Within ML-DFT-HSE06, the (0001) facet of BaFe2O(BO3)2 (space group R32) (from the bulk band edges) is found to have a VBM depth below vacuum of 4.93 eV.
Within ML-r2SCAN+U, the (20-1) facet of CsCoF6 (space group C2/m) is found to have a γ_surf of 0.12 J/m2.
melt-quenched amorphous 60SiO2–27WO3–13ZnO (mol%) was studied in ML-r2SCAN with HSE06's shift (remark: a learned potential made the glass; this method failed a lab check), where its predicted optical gap E_opt from Tauc extrapolation equals 4.54 eV.
the In0.1875Al0.125Ga0.6875As–InxGa1−xAs (x = 0.3125) heterointerface on a (001) InP substrate was studied in ML-HSE06+SOC (remark: this method failed a lab check), where its valence-band edge of In0.1875Al0.125Ga0.6875As above that of In0.3125Ga0.6875As equals -0.03 eV.
Within ML-r2SCAN+rVV10 with HSE06 band edges, the Ru(0001)/rutile-type MgF2(101) interface is found to have a Schottky barrier Φ_n of 3.40 eV.
RbAsSe3 (space group P2_1) was studied in ML-r2SCAN and r2SCAN+rVV10, where its electronic part of the relative permittivity (ε_el) equals 6.04.
Within ML-r2SCAN on a learned potential's paths, V(O) migration in MgBe3Zn3Si5O17 (space group P-1) (ion charge: -2, path: the easiest) is found to have an E_mig of 1.24 eV.
Within ML-DFT-r2SCAN, HfN on ZnTe(110) is found to have an interface energy per unit area of 1.11 J/m2.
CeMnCl6 (space group P4_2nm) was studied in ML-r2SCAN+U, where its effective hole mass equals 4.1 mₑ.
Dilute-limit Al incorporation in La (space group P6_3/mmc) was studied in ML-DFT-r2SCAN, where its solution enthalpy referenced to the pure solute element equals -0.65 eV.
CaCuF4 (space group I4/mcm) was studied in ML-r2SCAN+U, where its predicted band gap equals 3.64 eV.
Within ML-r2SCAN+rVV10, the Mg(0001)/orthorhombic perovskite-type YAlO3(100) interface (remark: this method failed a lab check) is found to have a work of separation of 1.02 J/m2.
Within ML-DFT-r2SCAN, the LaRh2/c-BN(001) contact is found to have an interface energy per unit area of 3.34 J/m2.
The (11-22) facet of Bi2Nb3S6 (space group P6_3/mcm) was studied in ML-r2SCAN+rVV10, where its γ_surf equals 0.97 J/m2.
Within ML-DFT-r2SCAN, In-doped hcp-Co at 900 K is found to have a GB segregation free energy of -0.58 eV.
Within an ML model of the study of a defect (r2SCAN+rVV10, against HSE06's band edges), the hydrogen interstitial (H(i)) in WS2 (space group P-1) (remark: further charges may be stable) is found to have a defect formation energy at mid-gap under the most favorable growth conditions of 1.96 eV.
The (210) surface of FeRu (space group Pmma) was studied in ML-DFT-r2SCAN, where its WF equals 4.74 eV.
the Y(0001)/rutile-type ZnF2(110) interface was studied in ML-r2SCAN+rVV10 with HSE06 band edges, where its Schottky barrier Φ_n equals 0.72 eV.
the CuPd(110)/X2 oxyorthosilicate-type Y2SiO5(−111) interface was studied in ML-r2SCAN+rVV10 with HSE06 band edges, where its Schottky barrier Φ_n equals 3.42 eV.
Within ML-DFT-r2SCAN, Al8SnGe3Se4 (space group Pna21) is found to have an effective hole mass of 0.74 mₑ.
Hf2Al6Si (space group I4/mmm) was studied in ML-DFT-r2SCAN, where its modulus of rigidity (G) equals 81 GPa.
Ba12In4Co2O21 (space group P2_1/c) was studied in ML-r2SCAN+rVV10, where its modulus of rigidity (G) equals 39.3 GPa.
Within ML-r2SCAN+rVV10, a Mo(110) contact to ML GaS is found to have an unrelaxed W_sep of 1.44 J/m2.
Within ML-DFT-r2SCAN, the (10-2) facet of CsAc(SO4)2 (space group P2_1/c) is found to have a γ_surf of 0.31 J/m2.
Ba2ZrGeO6 (space group Fm-3m) was studied in ML-DFT-r2SCAN, where its electron effective mass m* equals 0.97 mₑ.
Ba2Be2WN4 (space group Pmmm) was studied in ML-DFT-r2SCAN, where its modulus of rigidity (G) equals 52 GPa.
Within ML-DFT-r2SCAN, the (12-1) surface of Ca3LaSn8Pd4Rh4 (space group Pm) is found to have a WF of 3.98 eV.
AsTeCl (space group P3m1) was studied in ML-DD-r2SCANH with spin-orbit coupling, where its predicted band gap equals 1.52 eV.
Within ML-r2SCAN+rVV10, melt-quenched amorphous 65Sc2O3–35Ta2O5 (mol%) (remark: a learned potential made the glass) is found to have a ΔE_f of -3.51 eV per atom.
melt-quenched amorphous 53MgO–25SiO2–22TiO2 (mol%) was studied in ML-r2SCAN with HSE06's shift (remark: a learned potential made the glass; this method failed a lab check), where its predicted optical gap E_opt from Tauc extrapolation equals 4.56 eV.
melt-quenched amorphous 29.4Al2O3–39.7ZrO2–17.6La2O3–13.2TiO2 (mol%) was studied in ML-r2SCAN with HSE06's shift (remark: a learned potential made the glass; this method failed a lab check), where its predicted optical gap E_opt from Tauc extrapolation equals 4.69 eV.
Within ML-r2SCAN with hybrid band edges, the a-Ga0.9Be0.1O1.45/4H-SiC heterojunction (remark: a learned potential made the glass; this method failed a lab check) is found to have an electron injection barrier of -0.88 eV.